| Formula | Symmetry | System | Method | Result |
|---|---|---|---|---|
| rhombohedral LiGaS₂ (lithium gallium sulfide) | R3̄m | at 300 kelvin | ML-r2SCAN | monoisotopic lattice thermal conductivity 2.85 W/mK |
| monoclinic Y₂NI₂F | C2/m | at 300 kelvin | ML-r2SCAN+rVV10 | monoisotopic lattice thermal conductivity 3.06 W/mK |
| rhombohedral FrLaSe₂ | R3̄m | at 300 kelvin | ML-r2SCAN+rVV10 | monoisotopic lattice thermal conductivity 2.26 W/mK |
| triclinic TaVO₄F₂ | P1 | at 300 kelvin | ML-r2SCAN | monoisotopic lattice thermal conductivity 2.94 W/mK |
| monoclinic ordered Mg₀.₅Cd₀.₅Te₀.₂₅Se₀.₇₅ | C2 | temperature: 300 | ML-r2SCAN | κ_L (avg., isotopically pure, 300 K, r2SCAN-BTE) 4.9 W/mK |
| rhombohedral KYMg₄S₆ | R3̄m | temperature: 300 | ML-r2SCAN | κ_L (avg., isotopically pure, 300 K, r2SCAN-BTE) 9.5 W/mK |
| tetragonal La₃YCu₂O₈ | P4mm | at 300 kelvin | ML-r2SCAN | monoisotopic lattice thermal conductivity 4.0 W/mK |
| orthorhombic Mg₃In₂SeS₄ | Fdd2 | - | ML-r2SCAN+rVV10 | κ_L (avg., isotopically pure, 300 K, r2SCAN-BTE) 2.85 W/mK |
| Mg2ZnPN | P21/m | at 300 K | ML-r2SCAN | monoisotopic lattice thermal conductivity 4.2 W/mK |
| trigonal BiMoRuO₆ | P3̄1c | at 300 kelvin | ML-r2SCAN | monoisotopic lattice thermal conductivity 2.72 W/mK |
| TbNbO4 | C2/c | at 300 K | ML-r2SCAN+U | monoisotopic lattice thermal conductivity 4.8 W/mK |
| orthorhombic Ho₃AlSi₈C₉ | Pnma | temperature: 300 | ML-r2SCAN | κ_L (avg., isotopically pure, 300 K, r2SCAN-BTE) 12.2 W/mK |